Machine-learning estimates, not calculations

## zinc-blende SiGe, first-neighbour pair formed by substitutional N on the Ge site and one Sn atom in place of a host Ge atom, an ordered alloy
ML-predicted HSE06 results
energy released by the reaction N_Ge(0) + Sn_Ge(0) → N_Ge–Sn_Ge(0): 0.23 eV

## zinc-blende CdTe, Si atom at an interstitial site, q = +4
ML-predicted r2SCAN results
kinetic barrier to long-range diffusion: 1.35 eV

## SiC (space group P63mc), vacancy-mediated Nb diffusion, 4H, on Si's site, paired with a vacancy of Si, charge +2
estimated r2SCAN results
migration barrier: 5.68 eV

## monoclinic ZrO2, first-neighbour pair formed by a single Sc atom replacing Zr and a single Li interstitial
ML-HSE06 results
remark: shallow levels aren't counted
+1/0 thermodynamic level (from VBM): 0.39 eV

## 2H-WSe2 (space group P63/mmc), 1NN complex of one Sc atom in place of a host W atom with the Se interstitial
ML-predicted HSE06 results
remark: shallow levels aren't counted
thermodynamic charge transition level (0/-1) from the valence band: 0.41 eV

## TiN (space group Fm-3m), Sr_N bound to a nearest-neighbour N vacancy, rock-salt
ML-predicted r2SCAN results
migration energy: 3.8 eV

## zinc-blende GaAs, nearest-neighbour pair of Cu at a site normally held by Ga and the Li-on-Ga substitution
ML-HSE06 results
association energy for Cu_Ga(0) + Li_Ga(0) → Cu_Ga–Li_Ga(0): 0.44 eV

## Si-I, defect pair of vanadium at an interstitial site and F at an interstitial site
ML-DFT-HSE06 results
remark: shallow levels aren't counted
(+2/+1) CTL above the VBM: 0.05 eV

## β-Ga2O3 (space group C2/m), nearest-neighbor pair of an extra, interstitial O atom and interstitial Ga
estimated HSE06 results
remark: shallow levels aren't counted
transition level above valence band (+3/+1): 1.72 eV

## monoclinic HfO2, As_Hf-V_O complex
estimated HSE06 results
binding energy of the neutral pair: 2.53 eV

## wurtzite ZnO (space group P63mc), Ti_Zn-Fe_i pair
ML-predicted HSE06 results
binding energy (positive if they attract) (Fermi level at the valence band's top): -2.04 eV

## cubic Y2O3 (space group Ia-3), N_O substitutional defect with a single P atom replacing O as its nearest neighbour
surrogate HSE06 results
remark: shallow levels aren't counted
thermodynamic charge transition level (+2/+1) from the valence band: 2.89 eV